These calculated values have been blurred a little, so none is exact

| compound | space group | case | method | transition level above valence band (+2/+1) [eV] |
|---|---|---|---|---|
| HfSiO4 | I41/amd | complex of a F_O substitution and substitutional silicon on the hafnium sublattice | approximate HSE06 | -0.2 |